Estimated by a model fitted to DFT

BeO(112̄0)/ZnTe(110) / ML-r²SCAN+rVV10 / work of separation: 0.2 J/m²
P21/m TaSe3(001) on P63/mmc NiAs(10-10) / ML-r²SCAN+rVV10 / work of separation: 0.8 J/m²
hexagonal MoS₂(0001)/SiC(111)B [F4̄3m] / ML-r²SCAN+rVV10 / work of separation: 0.7 J/m²
Pd(110)/ZnIn₂Se₄(100) / ML-r²SCAN+rVV10 (remark: this method failed a lab check: work of separation) / work of separation: 2.2 J/m²
Mg(101̄1)/BaGeO₃(001) / ML-r²SCAN+rVV10 (remark: this method failed a lab check: work of separation) / work of separation: 0.8 J/m²
P4/mmm PdHg(101) on P42/mnm Ti2N(110) / ML-r²SCAN+rVV10 / work of separation: 3.3 J/m²
Co₂MnGa(110)/Bi₂O₂Te(103) / ML-r²SCAN+rVV10 (remark: this method failed a lab check: work of separation) / work of separation: 1.6 J/m²
YSe(100)/TaC(100) / ML-r²SCAN+rVV10 / work of separation: 1.3 J/m²